Every entry in this file is a machine-learned estimate of what the listed functional would return, not a calculated or measured result. Some random noise has been added.

Property: work of separation (relaxed separated slabs minus the joined interface, per unit area, with the impurity on its preferred side); system: rock salt-type ZrC(001) covered first with 13.6 F atoms per square nanometre and then with In(101) (remark: this method has passed no lab check, and failed one on pairs that react); ML-r2SCAN+rVV10 value: about 1.2 J/m2.
The ML-HSE06 prediction for the pair binding strength (energy by which the neutral pair lies below its separate neutral constituents) of the nearest-neighbour pair of the Mo interstitial and substitutional Br on the S site in bulk 2H-MoS2 is about 0.2 eV.
[ML-r2SCAN] The relaxed interfacial work of separation for Mo(110)/TaN(001) (rock salt structure) with S at 1/4 monolayer coverage between film and substrate (remark: not checked against measurements) is 1.36 J/m².
Checked the ML-HSE06 neutral-pair binding energy (positive when the pair is more stable than its separate neutral parts) for a single Li interstitial next to a single Cu interstitial in ZrO2 and got 0.8 eV.
Density functional theory with ML-HSE06 puts the binding energy (separated minus paired, all defects neutral) for an extra Ni atom between lattice sites immediately neighbouring the Ga_Ge substitutional defect in SiGe (F-43m) at 1.0 eV.
Here the interface segregation energy for substitutional Mg on the Si site sitting between the PtGe2 film and the Si(001) surface (remark: an idealized interface) is given by ML-r2SCAN as -3.5 eV.
Question: For the Mo interstitial at the boundary between Si(001) and a film of Hf3Ge2 (U3Si2 type) (remark: an idealized interface), what is the interfacial segregation energy (energy at the preferred interface site, taking the semiconductor interior as zero) in ML-r2SCAN? Answer: about -2.6 eV.
Within the ML-r2SCAN approximation, the relaxed film-substrate work of separation for Mo(110) on tetragonal zirconia-type ZrO2(001) with S at 2.2 atoms per nm² trapped beneath the film (remark: not checked against measurements) takes the value 1.04 J/m2.
As for an interface between PdAs2 and Si(001) containing a single N interstitial (remark: an idealized interface), the bulk-to-interface transfer energy (dopant energy at the best interface site minus that in the semiconductor) with ML-r2SCAN comes out at about -2.26 eV.
The table lists the ML-r2SCAN interfacial segregation energy for Sc at an interstitial site at the AuCu/SiGe(110) interface (remark: an idealized interface) as about -2.3 eV.
The value we adopt for the ML-HSE06 defect-pair binding energy (all species neutral, positive for attraction) of one Nb atom in an interstitial position in the first coordination shell of the Co_Ge substitutional defect in Ge is 2.64 eV.
